# Estimates from a network trained on simulations for possibly hypothetical materials (not simulated directly)

Compound & Symmetry & Method & Refractive index at long wavelengths \\
\hline
cubic Sr$_8$AmCu$_4$Re$_3$O$_{24}$ & No. 221 & ML-r2SCAN shifted to the HSE06 gap & 2.43 \\